{"compound": "film of Rh(001) on CoSi(110)", "method": "ML-r2SCAN+rVV10", "remark": "this method failed a lab check", "ideal work of separation [J/m²]": 4.61}
{"compound": "Rh(111) on VC(001) (rock salt structure)", "method": "ML-r2SCAN+rVV10", "remark": "this method failed a lab check", "ideal work of separation [J/m²]": 3.55}
{"compound": "film of La(111) on B-terminated ScB2(0001)", "method": "ML-r2SCAN+rVV10", "remark": "this method failed a lab check", "ideal work of separation [J/m²]": 4.67}
{"compound": "film of Au(111) on NaCl(001)", "method": "ML-r2SCAN+rVV10", "remark": "this method failed a lab check", "ideal work of separation [J/m²]": 0.41}
{"compound": "Re(0001) on BaO-ended BaZrO3(001) (cubic perovskite structure)", "method": "ML-r2SCAN+rVV10", "remark": "this method failed a lab check", "ideal work of separation [J/m²]": 0.86}
{"compound": "film of Zn(0001) on PbF2(111)", "method": "ML-r2SCAN+rVV10", "remark": "this method failed a lab check", "ideal work of separation [J/m²]": 0.44}
{"compound": "film of Pt(111) on PtSi(011)", "method": "ML-r2SCAN+rVV10", "remark": "this method failed a lab check", "ideal work of separation [J/m²]": 3.62}
{"compound": "film of Sr(001) on MgWO4(010)", "method": "ML-r2SCAN+rVV10", "remark": "this method failed a lab check", "ideal work of separation [J/m²]": 1.10}
{"compound": "Pt(001) on CoSi(110) (FeSi structure)", "method": "ML-r2SCAN+rVV10", "remark": "this method failed a lab check", "ideal work of separation [J/m²]": 4.27}
{"compound": "Pt(111) on MoB(112) (α-MoB structure)", "method": "ML-r2SCAN+rVV10", "remark": "this method failed a lab check", "ideal work of separation [J/m²]": 4.41}
{"compound": "film of NiAl(110) on BaSO4(100)", "method": "ML-r2SCAN+rVV10", "remark": "this method failed a lab check", "ideal work of separation [J/m²]": 0.49}
{"compound": "film of Sr(001) on LiNbO3(11−20)", "method": "ML-r2SCAN+rVV10", "remark": "this method failed a lab check", "ideal work of separation [J/m²]": 1.45}